Estimates, from a fitted model

Columns: ML-estimated lattice thermal conductivity [W m⁻¹ K⁻¹]; ML-estimated incompressibility [GPa]; ML-estimated melting temperature [K]
Rb4Sb2S5 0.68, 14.8, 842
rubidium europium bromide (RbEuBr₃) 0.63, 18.0, 957
aluminum silver telluride (Al₅AgTe₈) 2.1, 33.8, 1235
strontium magnesium phosphide (SrMg₂P₂) 6.4, 55, 1838
intermetallic TaRhIn 4.4, 180, 1664
beryllium phosphide (Be₃P₂) 21, 98, 1981
sodium palladium selenide (Na₂PdSe₂) 1.4, 34.4, 975
ZnSiSb₂ 11, 59, 944
C₅Os₃Sr₂ 17, 136, 2094
intermetallic NbCoAl 12, 186, 1686
potassium aluminum indium arsenide (K₃AlIn₂As₄) 1.3, 31.3, 1143
vanadium iron bismuth antimonide (VFe₀.₉₅Bi₀.₀₁Sb₀.₉₉) 11, 116, 1583
Nb0.8Pd0.8Au0.2Sb 1.7, 133, 1443
Ba0.46Eu0.46Fe4Sb12.04 1.5, 85, 1155
Mg₃Sb₁.₂₇₅Bi₀.₂₂₅Y₀.₄₉Te₀.₀₁ 1.5, 47.7, 1312
barium zinc phosphide (Ba₂ZnP₂) (P6₃/mmc, #194) 1.5, 42.3, 1515
intermetallic CeSnPt₂ 2.2, 123, 1762
calcium ruthenium phosphide (Ca₅Ru₂P₆) 3.2, 69, 1612
AgSn2B3Sb6 2.8, 69, 925
SnP₇Cu₃ 3.9, 79, 1040
erbium manganese telluride (Er₆MnTe₂) 2.8, 61, 1671
magnesium copper tin telluride (MgCu₂SnTe₄) 2.8, 45.1, 981
barium aluminum antimonide (Ba₃AlSb₃) 0.9, 30.4, 1413
zirconium cobalt iridium antimonide (ZrCo₀.₉₂Ir₀.₀₈Sb) (F4̄3m, #216) 10, 139, 1933
tantalum cobalt nickel antimonide (Ta₀.₈₁Co₀.₉₅Ni₀.₀₅Sb) 2.7, 152, 1613
GdSb2Ru 2.8, 89, 1746
Tl₃SnSb₃S₈ 0.59, 24.8, 801
CaGa2P2 7.4, 71, 1526
Na2CuSb7 0.9, 31.4, 701
intermetallic Ba₅Al₂Pt₆ 1.3, 68, 1480
Tm2Co12Bi7 2.0, 118, 1273
ZnSi₂P₂ 22, 86, 1500